formula & symmetry & system & theory & remark & result \\
\hline
RhIn/Si(110) interface & - & - & ML-r²SCAN with HSE06 band edges & this method failed a lab check & Φ$_{Bn}$ 0.64 eV \\
Na$_{2}$S$_{2}$O$_{7}$ (sodium disulfate) & P$\bar{1}$ & temperature: 300 & ML-r2SCAN & - & average lattice thermal conductivity κ$_{L}$ at 300 K without isotope scattering (Boltzmann transport equation, r2SCAN) 0.96 W/(m K) \\